Estimated by a model fitted to DFT

ML-HSE06 predicts that beryllium in place of one silicon atom paired with substitutional calcium on the carbon sublattice in 4H-SiC has a binding energy (positive if they attract) (Be_Si(0) + Ca_C(+3) → Be_Si–Ca_C(+3)) of 3.69 eV.
estimated HSE06 predicts that the Ag_Al-Si_Al pair in theta-Al2O3 (C2/m) (remark: shallow levels aren't counted) has a thermodynamic 0/-1 level above the valence band of 1.87 eV.